formula; space group; functional; result
CuFe3O6; R3, rhombohedral; ML-DFT-HSE06; optical dielectric constant 9
In4Si3Te2Se5; P-3m1, trigonal; ML-DFT-r2SCAN; r2SCAN electronic dielectric constant 9
Na3Ag3Sb2; R-3m, rhombohedral; ML-DFT-r2SCAN; r2SCAN electronic dielectric constant 14
Y2Co(SO4)2(TeO3)2; P-1, triclinic; ML-r2SCAN+U and HSE06; optical dielectric constant 3.1
LaAcO2Te; Cmcm; ML-DFT-r2SCAN; r2SCAN electronic dielectric constant 5.7
BaVO3; Cc, monoclinic; ML-r2SCAN and HSE06; optical dielectric constant 5.3
SrPbGeO5; C2/c, monoclinic; ML-DFT-HSE06; optical dielectric constant 3.8
Ba9Ca11PdO21; C2; ML-DFT-r2SCAN; r2SCAN electronic dielectric constant 4.0
Ag2UW2O10; Pnma, orthorhombic; ML-DFT-HSE06; optical dielectric constant 4.6
YbKO2; R-3m, rhombohedral; ML-DFT-HSE06; optical dielectric constant 3.2
CdLa2CoO6; P21/c, monoclinic; ML-HSE06, on the structure from r2SCAN+U; ε∞ (HSE06) 5.6
Sb2Se2S; R3m, rhombohedral; ML-DFT-HSE06; optical dielectric constant 19